# Machine-learning estimates (not calculations)

formula & space group & functional & r²SCAN orientation-averaged coefficient of linear thermal expansion at 300 K [ppm/K] \\
\hline
magnesium tetraboride (MgB$_{4}$) & C2/m & ML-r2SCAN, quasi-harmonic to first order & 5.8 \\